{"formula": "MgEr–GaP (100) interface", "xc": "ML-r²SCAN with HSE06 band edges", "remark": "this method failed a lab check; 4f levels left out", "electron barrier [eV]": 0.8}
{"formula": "TiIr3–ZnO (0001) interface", "xc": "ML-r²SCAN with HSE06 band edges", "remark": "this method failed a lab check", "electron barrier [eV]": -0.6}
{"formula": "ScAg–AlGaAs2 (001) interface", "xc": "ML-r²SCAN with HSE06 band edges", "remark": "this method failed a lab check", "electron barrier [eV]": 0.6}
{"formula": "WIr3 on 6H-SiC(0001)", "xc": "ML-r²SCAN with HSE06 band edges", "remark": "this method failed a lab check", "electron barrier [eV]": 1.8}
{"formula": "Nb3In–Si (100) interface, with Li segregation", "xc": "ML-r²SCAN with HSE06 band edges", "remark": "this method failed a lab check", "electron barrier [eV]": 0.3}
{"formula": "Be5Au–H-terminated diamond (100) interface", "xc": "ML-r²SCAN with HSE06 band edges", "remark": "this method failed a lab check", "electron barrier [eV]": 4.9}
{"formula": "Ti3Ga on 4H-SiC(000-1)", "xc": "ML-r²SCAN with HSE06 band edges", "remark": "this method failed a lab check", "electron barrier [eV]": 0.7}
{"formula": "Cr3Ge–3C-SiC (110) interface", "xc": "ML-r²SCAN with HSE06 band edges", "remark": "this method failed a lab check", "electron barrier [eV]": 0.5}
{"formula": "YGa2–4H-SiC (000-1) interface", "xc": "ML-r²SCAN with HSE06 band edges", "remark": "this method failed a lab check", "electron barrier [eV]": 2.0}
{"formula": "MoP–SiGe (100) interface", "xc": "ML-r²SCAN with HSE06 band edges", "remark": "this method failed a lab check", "electron barrier [eV]": 0.7}
{"formula": "Cr–β-Ga2O3 (-201) interface", "xc": "ML-r²SCAN with HSE06 band edges", "remark": "this method failed a lab check", "electron barrier [eV]": 0.0}
{"formula": "CaSi–β-Ga2O3 (010) interface", "xc": "ML-r²SCAN with HSE06 band edges", "remark": "this method failed a lab check", "electron barrier [eV]": 0.0}